Estimated by a model fitted to DFT

{"formula": "Ni3B(010)/TaGe2(0001)", "xc": "surrogate r2SCAN+rVV10", "work of separation [J/m²]": 4.75}
{"formula": "monoclinic HfZrO4(001) [ferroelectric hafnia (100)]/MgI2(0001)", "xc": "surrogate r2SCAN+rVV10", "work of separation [J/m²]": 0.32}
{"formula": "NbP(103)/Bi2Te2S(0001)", "xc": "surrogate r2SCAN+rVV10", "remark": "this method failed a lab check: work of separation", "work of separation [J/m²]": 0.52}
{"formula": "Fd-3m Si(110) on Fd-3m Bi2Sn2O7(110)", "xc": "surrogate r2SCAN+rVV10", "work of separation [J/m²]": 1.52}
{"formula": "Co2MnSn(100)/CdZnTe2(001) [zincblende (100)]", "xc": "surrogate r2SCAN+rVV10", "remark": "this method failed a lab check: work of separation", "work of separation [J/m²]": 1.86}
{"formula": "NdN(100)/RbDyO2(0001)", "xc": "surrogate r2SCAN+rVV10", "work of separation [J/m²]": 0.24}
{"formula": "Pd5B2(201)/InSb(100)", "xc": "surrogate r2SCAN+rVV10", "remark": "this method failed a lab check: work of separation", "work of separation [J/m²]": 1.8}
{"formula": "Pnma ZrPtGe(001) on P63/mmc Ti(0001)", "xc": "surrogate r2SCAN+rVV10", "work of separation [J/m²]": 4.45}
{"formula": "Ti2O(01-11)/AlInP2(001) [zincblende (100)]", "xc": "surrogate r2SCAN+rVV10", "remark": "this method failed a lab check: work of separation", "work of separation [J/m²]": 2.13}
{"formula": "I4/mmm NbGa3(101) on P21/c ZrO2(11-1)", "xc": "surrogate r2SCAN+rVV10", "remark": "this method failed a lab check: work of separation", "work of separation [J/m²]": 1}
{"formula": "Sr(0001)/SrZnF4(112)", "xc": "surrogate r2SCAN+rVV10", "remark": "this method failed a lab check: work of separation", "work of separation [J/m²]": 1.54}
{"formula": "Pmmn CuTe(001) on P42/mnm MoO2(100)", "xc": "surrogate r2SCAN+rVV10", "work of separation [J/m²]": 0.33}
{"formula": "K(110) coating on PdSi(011) (MnP structure)", "xc": "surrogate r2SCAN+rVV10", "remark": "this method has passed no lab check, and failed one on pairs that react", "work of separation [J/m²]": 1.39}
{"formula": "TiAl(101) on HfSi2(101) (C49 structure)", "xc": "surrogate r2SCAN+rVV10", "remark": "this method has passed no lab check, and failed one on pairs that react", "work of separation [J/m²]": 3.08}
{"formula": "Au(001) on Y-ended YB2(11−21) (aluminium diboride structure)", "xc": "surrogate r2SCAN+rVV10", "remark": "this method has passed no lab check, and failed one on pairs that react", "work of separation [J/m²]": 2.97}
{"formula": "Cu2SiS3(010)/InSb(110)", "xc": "surrogate r2SCAN+rVV10", "work of separation [J/m²]": 0.44}
{"formula": "AlTi4N3(0001)/Pa(101)", "xc": "surrogate r2SCAN+rVV10", "work of separation [J/m²]": 4}
{"formula": "LiPd(10-10)/ThRh3(100)", "xc": "surrogate r2SCAN+rVV10", "work of separation [J/m²]": 3.28}
{"formula": "TiSe2(0001)/SrPd2(100)", "xc": "surrogate r2SCAN+rVV10", "work of separation [J/m²]": 1.41}
{"formula": "Im-3m K(100) on P42/mnm IrO2(100)", "xc": "surrogate r2SCAN+rVV10", "work of separation [J/m²]": 2.58}
{"formula": "Rb2PbCl6(110)/Li2Se(110)", "xc": "surrogate r2SCAN+rVV10", "work of separation [J/m²]": 0.7}
{"formula": "TiH2(101)/KCl(100)", "xc": "surrogate r2SCAN+rVV10", "remark": "this method failed a lab check: work of separation", "work of separation [J/m²]": 0.23}
{"formula": "VNi3(001)/TiO2(112) [I41/amd]", "xc": "surrogate r2SCAN+rVV10", "remark": "this method failed a lab check: work of separation", "work of separation [J/m²]": 1.86}
{"formula": "Ti3O(0001)/tetragonal GeO2(101)", "xc": "surrogate r2SCAN+rVV10", "remark": "this method failed a lab check: work of separation", "work of separation [J/m²]": 6.97}